Within ML-r²SCAN+rVV10 with HSE06 band edges, hexagonal AlN(11-20) deposited on SnSe(100) (Pnma) is found to have a valence band offset of AlN with respect to SnSe of -1.97 eV.

Within ML-r²SCAN+rVV10 with HSE06 band edges, orthorhombic NaMgF3(010) deposited on cubic Dy2O3(110) (remark: 4f levels left out) is found to have a valence band offset of NaMgF3 with respect to Dy2O3 of -3.13 eV.

Within ML-r²SCAN+rVV10 with HSE06 band edges, P-4m2 AlGaAs2(001) [zincblende (100)] on Cmc21 Bi2GeO5(100) is found to have a valence band offset of AlGaAs2 with respect to Bi2GeO5 of 2.60 eV.

Within ML-r²SCAN+rVV10 with HSE06 band edges, P43212 Y2Ge2O7(100) on R-3m RbLaSe2(0001), fit 2 is found to have a valence band offset of Y2Ge2O7 with respect to RbLaSe2 of -3.99 eV.

Within ML-r²SCAN+rVV10 with HSE06 band edges, orthorhombic AgCd2GaS4(100) deposited on hexagonal ScAl3C3(0001) is found to have a valence band offset of AgCd2GaS4 with respect to ScAl3C3 of -1.69 eV.

Within ML-r²SCAN+rVV10 with HSE06 band edges, cubic SrF2(111) deposited on monoclinic Ga2O3(100) is found to have a valence band offset of SrF2 with respect to Ga2O3 of -2.17 eV.

Within ML-r²SCAN+rVV10 with HSE06 band edges, cubic LiH(100) deposited on triclinic In4Sn3O12(001) is found to have a valence band offset of LiH with respect to In4Sn3O12 of 1.95 eV.

Within ML-r²SCAN+rVV10 with HSE06 band edges, cubic AlAs(110) deposited on cubic LiI(100) is found to have a valence band offset of AlAs with respect to LiI of 1.31 eV.